Machine-learning estimates, not calculations

Within ML-r²SCAN+rVV10, a film of YbSi₂(10-11) on BiGaO₃(001) (remark: this method failed a lab check: work of separation) is found to have a work per unit area to separate the interface into two free surfaces of 1.1 J m⁻². a film of MoN(11-20) on Pt₃Si(110) was studied in ML-r²SCAN+rVV10, where its work per unit area to separate the interface into two free surfaces equals 3.7 J m⁻². Within ML-r²SCAN+rVV10, a film of NaInS₂(10-14) on Cu₃VSe₄(100) is found to have a work per unit area to separate the interface into two free surfaces of 0.8 J m⁻². Within ML-r²SCAN+rVV10, a film of IrSi(011) on ThRh₃(100) is found to have a work per unit area to separate the interface into two free surfaces of 4.4 J m⁻².